Rough figures, taken from calculations and perturbed at random

| Crystal | Symmetry | Case | Functional | Remark | Result |
|---|---|---|---|---|---|
| monoclinic HfO2 | - | pair made of a Ti-on-Hf substitution and an Y-on-Hf substitution (Ti_Hf–Y_Hf) | approximate HSE06 | - | binding energy E_b for Ti_Hf^{2-} + Y_Hf^{1-} -> (Ti_Hf-Y_Hf)^{3-} (isolated defects minus complex) -0.43 eV |
| ZnO | - | migration of the Cr interstitial, q = +3, unpaired electrons: 3 | approximate r2SCAN | - | migration energy barrier E_m parallel to the (0 0 1) plane 1.14 eV |
| low quartz (SiO2) | - | pair made of a Mg-on-Si substitution and an O-site vacancy (Mg_Si–V_O) | approximate HSE06 | - | binding energy E_b for Mg_Si^{1-} + V_O^{0} -> (Mg_Si-V_O)^{1-} (isolated defects minus complex) 2.66 eV |
| Si | - | Te–vacancy pair (Te_Si–V_Si) | approximate HSE06 | the host may rearrange around v_Si(-2) | binding energy E_b for n-type limit, E_F = E_c (isolated defects minus complex) 2.74 eV |
| GaAs | - | pair made of a Sn-on-Ga substitution and an As-site vacancy (Sn_Ga–V_As) | approximate HSE06 | Sn_Ga–v_As can rearrange into a lower defect; v_As can rearrange into a lower defect | binding energy E_b for neutral pair from neutral constituents (isolated defects minus complex) 1.74 eV |
| zircon-type ZrSiO4 | - | oxygen–zirconium divacancy (V_O–V_Zr) | approximate HSE06 | the host may rearrange around v_Zr(0) | binding energy E_b for neutral pair from neutral constituents (isolated defects minus complex) 6.77 eV |
| rock-salt TaC | - | migration of the Mo_Ta–V_Ta pair | approximate r2SCAN | The lowest form has the vacancy as far from the guest as the definition allows, so they may repel, and be kept together only by the definition | migration barrier for 3D diffusion 4.78 eV |
| monoclinic ZrO2 | #14 | pair made of a Ca-on-Zr substitution and a Mg-on-Zr substitution (Ca_Zr–Mg_Zr) | approximate HSE06 | the host may rearrange around Ca_Zr–Mg_Zr(-1); the host may rearrange around Ca_Zr–Mg_Zr(-2) | transition level ε(1−/2−) measured from the VBM 1.43 eV |